These calculated values have been blurred a little, so none is exact.

The approximate r²SCAN value of the lowest energy found at a separation of 4.37 Å relative to the nearest-neighbor pair (charge state -2) for a pair made of a Be-on-Al substitution and a Zn-on-Al substitution in AlN (aluminium nitride) is about -0.29 eV.
For Ga on Zr's site next to a vacancy of O in monoclinic ZrO2 (P21/c), approximate r²SCAN gives the lowest energy found at a separation of 3.61 Å relative to the nearest-neighbor pair (charge state +1) as 1.00 eV.
Applied to Al on Hf's site next to F on O's site in HfZrO4 (Pc, an ordered alloy), approximate r²SCAN gives the lowest energy found at a separation of 4.77 Å relative to the nearest-neighbor pair (charge state 0) as about 0.60 eV.
Evaluating the lowest energy found at a separation of 3.85 Å relative to the nearest-neighbor pair (charge state +2) for a pair made of substitutional As and substitutional Sb in Si (elemental silicon) with approximate r²SCAN gives about -0.17 eV.
Approximate r²SCAN | a pair made of a N-on-O substitution and an O vacancy in bixbyite yttrium sesquioxide | lowest energy found at a separation of 4.57 Å relative to the nearest-neighbor pair (charge state +1) | about 0.3 eV
Going by approximate r²SCAN, the lowest energy found at a separation of 4.61 Å relative to the nearest-neighbor pair (charge state +2) for a pair made of a Sn-on-Ga substitution and a Sn-on-Ga substitution in InGaZnO4 (indium gallium zinc oxide) (P2/m, an ordered alloy) should be -0.25 eV.
According to approximate r²SCAN, the lowest energy found at a separation of 3.79 Å relative to the nearest-neighbor pair (charge state +1) for a pair made of a N-on-O substitution and a Sn-on-Zn substitution in ZnO (zinc monoxide) equals 0.94 eV.
